Rough figures, taken from calculations and perturbed at random

approximate HSE06 predicts that a nearest-neighbor pair of a cadmium vacancy and substitutional silver on the cadmium sublattice in cubic CdTe (remark: Ag_Cd–v_Cd can rearrange into a lower defect) has a binding energy at E_F = the valence band's top of 0.4 eV.
approximate HSE06 gives a complex of O replacing a N atom and interstitial H in β-Si3N4 (remark: the host may rearrange around O_N–H_i(0)) a pair binding energy for a Fermi level at mid-gap of 1.53 eV.
approximate HSE06 gives the Hf_Al-La_Al pair in α-Al2O3 a binding energy of the +2 complex of -0.23 eV.
approximate HSE06 gives a complex of substitutional lanthanum on the zirconium sublattice and nitrogen on the oxygen site in zircon, ZrSiO4 (remark: La_Zr–N_O(+3) may not be converged; the host may rearrange around La_Zr–N_O(+3); the host may rearrange around N_O(+4)) a binding energy (positive if they attract) (La_Zr(-1) + N_O(+4) → La_Zr–N_O(+3)) of 1.19 eV.
approximate HSE06 predicts that As at a site normally held by Si in the first coordination shell of the P_C substitutional defect in 4H-SiC (remark: As_Si–P_C(0) can rearrange into a lower defect) has a E_B (neutral) of 0.57 eV.
approximate HSE06 predicts that Sc substituting for Zr adjacent to Ti on the Zr sublattice in monoclinic ZrO2 (P21/c) has a binding energy associated with Sc_Zr(-1) + Ti_Zr(-1) → Sc_Zr–Ti_Zr(-2) of -0.16 eV.
approximate HSE06 predicts that a nearest-neighbor pair of interstitial F and Si substituting for Ga in crystalline InGaZnO4, with Ga and Zn ordered in rows (remark: Si_Ga–F_i(0) can rearrange into a lower defect; Si_Ga–F_i can rearrange into a lower defect; F_i can rearrange into a lower defect) has a binding energy (positive if they attract) (Si_Ga(+1) + F_i(-1) → Si_Ga–F_i(0)) of 0.54 eV.
approximate HSE06 predicts that Ge on Si's site next to interstitial K in α-quartz SiO2 (remark: the host may rearrange around Ge_Si–K_i(-1); the host may rearrange around K_i(-1)) has a binding energy (positive if they attract) (Fermi level at the conduction band's bottom) of 2.57 eV.
approximate HSE06 gives N occupying one O site with Li occupying one Ga site as its nearest neighbour in monoclinic Ga2O3 a binding energy of the complex formed via Li_Ga(+1) + N_O(+2) → Li_Ga–N_O(+3) of 4.17 eV.
approximate HSE06 predicts that the V_O-V_O pair in orthorhombic Si2N2O has a fixed-charge binding energy (q = -2) of 0.4 eV.
approximate HSE06 predicts that a nearest-neighbor pair of Sn substituting for Hf and a C_O substitution in monoclinic HfO2 has a binding energy (positive if they attract) (between neutral defects) of 1.19 eV.
approximate HSE06 gives the C_N-O_N complex in bulk hexagonal BN a reaction energy gain for C_N(-1) + O_N(+1) → C_N–O_N(0) of 1.09 eV.
approximate HSE06 gives a nearest-neighbor pair of an oxygen atom at an interstitial site and a nitrogen atom occupying a germanium site in germanium a binding energy when E_F lies at the valence band's top of 0.52 eV.
approximate HSE06 predicts that a complex of Cd on the In sublattice and the O_P substitutional defect at nearest-neighbour separation in zinc-blende InP has a binding energy for E_F pinned at the conduction band's bottom of 0.79 eV.
approximate HSE06 gives Al on Hf's site next to La on Zr's site in HfZrO4 (Pc) (an ordered alloy) (remark: Al_Hf–La_Zr(0) can rearrange into a lower defect; the host may rearrange around Al_Hf–La_Zr(0); Al_Hf–La_Zr can rearrange into a lower defect) a neutral binding energy of 1.68 eV.
approximate HSE06 gives a complex of a Zn atom occupying a Si site and a C atom at an interstitial site in silicon (remark: Zn_Si–C_i can rearrange into a lower defect) a binding energy (positive if they attract) (Zn_Si(-2) + C_i(0) → Zn_Si–C_i(-2)) of 1.14 eV.